Estimates for ideal, clean interfaces

Crystal	Functional	Work of separation [J/m^2]
orthorhombic PtSi(011)/L12 ThRh3(111)	estimated r2SCAN+rVV10	4
tetragonal BaTiO3(110)/tetragonal CuAlSe2(110)	estimated r2SCAN+rVV10	1.45